Values estimated by a neural network for real and hypothetical materials (not simulated directly)

[ML-r2SCAN meta-GGA] Tl2SbF7 (P-1): mean electron mass = 1.15 m_e
[ML-r2SCAN meta-GGA] W5Si3/3C-SiC(100) interface: interface energy = 2.18 J/m²
[ML-HSE06 hybrid DFT] Zn2Tc3O8 (P6_3/mmc): electronic permittivity = 5.65
[ML-r2SCAN meta-GGA] Ca2(CN2)Cl2 (C2/m): static permittivity = 7.2
[ML-r²SCAN with HSE06 band edges] RuZn3 on CdSe(10-10) (remark: this method failed a lab check): electron barrier = -0.11 eV
[ML-r2SCAN meta-GGA] Ca3Pd (Pnma): phonon-limited resistivity at 300 K = 25.2 μΩ cm
[ML-HSE06+SOC] interface of GaSb with Hg0.1875Mg0.8125S0.4375Te0.5625, (110) orientation, at the in-plane lattice constant of GaSb (remark: this method failed a lab check): hole barrier from the first layer into the second = 1.48 eV
[ML-r2SCAN meta-GGA] Sc2MnCo3 (R-3m): bulk modulus = 124 GPa